Surrogate-model predictions for possibly hypothetical materials (not calculations).

According to ML-r2SCAN+rVV10, a dilute substitutional B atom in antimony (Cmce) has a heat of solution with respect to the pure elemental solute of 2.0 eV.